ML-DFT-r2SCAN predicts that PbNiVO4(OH) (Pnma) has an elastic stiffness C44 of 43.1 GPa.
ML-r2SCAN+rVV10 shifted to the HSE06 gap predicts that As26H42Si2 (P-1) has a lowest photon energy with direct absorption coefficient α_dir ≥ 10 μm⁻¹ of 3.30 eV.